Values estimated by a neural network for real and hypothetical materials (not calculations)

With ML-r²SCAN, we obtain for CaYAg4 [Cmmm] a DOS at the Fermi level of 0.471 per eV per atom.

Calculations on Dy3Ir3Nb8 [Immm] with ML-r²SCAN yield a DOS at the Fermi level of 0.81 per eV per atom.

With ML-r²SCAN, we obtain for Sc16RuAl47 [I4/mmm] a DOS at the Fermi level of 0.297 per eV per atom.

With ML-r2SCAN+rVV10, we obtain for Pd2RhSe6 [C2/m] a DOS at the Fermi level of 0.266 per eV per atom.

With ML-r²SCAN, we obtain for Ca3Pt3Zn [Cmcm] a DOS at the Fermi level of 0.378 per eV per atom.

With ML-r²SCAN, we obtain for ordered Mg0.5Zn0.5CrFeTe4 [R3m] a DOS at the Fermi level of 0.240 per eV per atom.

Calculations on Sr4Zr4GeB4P2C [P-6m2] with ML-r²SCAN yield a DOS at the Fermi level of 0.355 per eV per atom.

With ML-r²SCAN, we obtain for Sr9Ag3Pd2Rh3 [P3m1] a DOS at the Fermi level of 0.401 per eV per atom.

Calculations on Y2Ni4ZnGe3 [P-4m2] with ML-r²SCAN yield a DOS at the Fermi level of 0.560 per eV per atom.

With ML-r2SCAN+rVV10, we obtain for Ba2N2At [C2/c] a DOS at the Fermi level of 0.302 per eV per atom.

Calculations on Ti3AsO [Cmcm] with ML-r²SCAN yield a DOS at the Fermi level of 0.657 per eV per atom.

Calculations on CrPt3Sn2 [Pmc2_1] with ML-r²SCAN yield a DOS at the Fermi level of 0.348 per eV per atom.

With ML-r²SCAN, we obtain for Rh2ZnCo [Fm-3m] a DOS at the Fermi level of 0.76 per eV per atom.

Calculations on Nb3Cr2In [Pm] with ML-r²SCAN yield a DOS at the Fermi level of 0.545 per eV per atom.

With ML-r²SCAN, we obtain for Pd3Au2Sn7 [Cmmm] a DOS at the Fermi level of 0.370 per eV per atom.

Calculations on Sr5GaCo6P13 [P-6m2] with ML-r²SCAN yield a DOS at the Fermi level of 0.392 per eV per atom.

Calculations on SrSc2Fe6Zn6 [I4/mmm] with ML-r²SCAN yield a DOS at the Fermi level of 0.617 per eV per atom.

Calculations on LaY14Au [Amm2] with ML-r²SCAN yield a DOS at the Fermi level of 0.93 per eV per atom.

With ML-r²SCAN, we obtain for Zr4OsGe8 [Pmm2] a DOS at the Fermi level of 0.325 per eV per atom.

With ML-r²SCAN, we obtain for Ag3ZrS4 [P-43m] a DOS at the Fermi level of 0.76 per eV per atom.

Calculations on Y3ScFeCo7 [R3] with ML-r²SCAN yield a DOS at the Fermi level of 0.74 per eV per atom.

Calculations on NbPSe5 [P2_1/m] with ML-r2SCAN+rVV10 yield a DOS at the Fermi level of 0.221 per eV per atom.

With ML-r²SCAN, we obtain for Mn3GaAl12 [C2/m] a DOS at the Fermi level of 0.322 per eV per atom.

With ML-r²SCAN, we obtain for Zr2GaN [R3m] a DOS at the Fermi level of 0.346 per eV per atom.

Calculations on Ba5Mg18Si13 [P-62m] with ML-r²SCAN yield a DOS at the Fermi level of 0.086 per eV per atom.

With ML-r²SCAN, we obtain for Ba2PdAs [P2_1/m] a DOS at the Fermi level of 0.629 per eV per atom.

With ML-r²SCAN, we obtain for La3Si4Ag9SnRh3 [Pmma] a DOS at the Fermi level of 0.392 per eV per atom.

With ML-r²SCAN, we obtain for Sc3Cr11 [Immm] a DOS at the Fermi level of 0.552 per eV per atom.

Calculations on Pd2PtAgB [P4/mmm] with ML-r²SCAN yield a DOS at the Fermi level of 0.093 per eV per atom.

Calculations on NbCu2Ni7Pd6 [P4/mmm] with ML-r²SCAN yield a DOS at the Fermi level of 0.81 per eV per atom.

Calculations on AgPd6Sn2 [P222_1] with ML-r²SCAN yield a DOS at the Fermi level of 0.368 per eV per atom.

Calculations on Lu3TiNb4Ge4 [Fmm2] with ML-r²SCAN yield a DOS at the Fermi level of 0.505 per eV per atom.